# Estimates from a network trained on simulations for known or invented materials (not simulated directly)

When a-Si0.39In0.23Zn0.22Sn0.16O1.665 is calculated with ML-r2SCAN+rVV10 (remark: a learned potential made the glass), the density is 4.71 g/cm³.
When Ca12Zn6Fe3Cu3Au [Im-3] is calculated with ML-r2SCAN, the plasma frequency is 2.09 eV.
When the interface between crystalline Nb3Ru and amorphous ZrO2 is calculated with ML-r2SCAN (remark: a learned potential made the glass; this method failed a lab check), the effective work function is 3.80 eV.
When Ti2PoTe6S18 [Cmmm] is calculated with ML-r2SCAN+rVV10, the shear modulus is 15.5 GPa.
We ran ML-r2SCAN+rVV10 with HSE06 band edges on P3121 Te(10-10) on I-42m Cu2CdSnTe4(001) and found that its valence offset (film less substrate) is 0.03 eV.
When CuSc3O5 [P3m1] is calculated with ML-r2SCAN (remark: without LO-TO splitting), the highest zone-center phonon frequency is 707 cm-1.
When Ca4YBiTa2O12 [P21] is calculated with ML-HSE06, the predicted band gap is 4.51 eV.
We ran ML-r2SCANh on CaMg2Al2N4 [Cm] and found that its static dielectric constant is 13.5.
When HfCr4GaS10 [Cmmm] is calculated with ML-r2SCAN, the shear modulus is 38.6 GPa.
When the junction between Sr0.5Pb0.5Hf0.25Ti0.75O3 and NaSbO3, (001) orientation, at the in-plane lattice constant of KTaO3 is calculated with an ML model of a dielectric-dependent hybrid + spin-orbit coupling (remark: this method failed a lab check), the electron barrier from the first layer into the second is -1.51 eV.
When ScMg2PtIn [I4mm] is calculated with ML-r2SCAN, the plasma frequency is 5.20 eV.
When two-layer FeBr2 is calculated with ML-r2SCAN+rVV10 (remark: this method failed a lab check), the work of separation is 0.214 J/m².
We ran ML-r2SCAN on ZrGe2Zn20 [Fd-3m] and found that its formation energy is -0.06 eV/atom.
When V_Fe× in FeSn3GeRh3 [Fmmm] (in the iron-rich limit) is calculated with ML-r2SCAN, the formation energy is 0.24 eV.
When amorphous Si87Nb13 oxide is calculated with ML-r2SCAN with HSE06's shift (remark: a learned potential made the glass; this method failed a lab check), the predicted Tauc gap is 5.19 eV.
We ran ML-r2SCAN on a neutral O vacancy in Ta2Te2O11 [Pnma] (O-rich) and found that its formation energy is 2.09 eV.